A fitted model's guesses (not first-principles results)

[ML-r²SCAN] Ni₇₅Co₁₅P₁₀ amorphous alloy (remark: a learned potential made the glass): ρ = 8.60 g/cc
[ML-HSE06+SOC] Zn0.4375Cd0.5625Se/In0.625Al0.375As on Zn0.5Cd0.5Se(001) (remark: this method failed a lab check): VBO (first layer − the second layer) = -0.69 eV
[ML-r²SCAN] a-SiO₂/(Pr,Nb)O_x/a-HfO₂ (Pr:Nb = 75:25 in the interlayer) (remark: a learned potential made the glass; this method failed a lab check; the HfO2 is largely crystalline): threshold voltage shift = -0.463 V
[ML-r²SCAN+U] NiAs₂O₇ [No. 2]: effective mass (holes) = 6.6 m₀
[ML-r²SCAN] Hf2Pd on InGaP2(001): interfacial energy γ = -0.23 J m⁻²
[ML-r²SCAN] M23C6-type Cr₂₁Mo₂C₆, (110)-oriented surface: surface formation energy = 2.61 J m⁻²
[ML-r²SCAN+rVV10] Li2HgSnTe4 [I-42m]: α_V/3 at 300 K = 9.6 ppm/K
[ML-r²SCAN] Ni₂₅Al₃₂Cu₁₅Ti₂₈ amorphous alloy (remark: a learned potential made the glass; the modulus is about 15% above a fully relaxed glass's): Young modulus = 125 GPa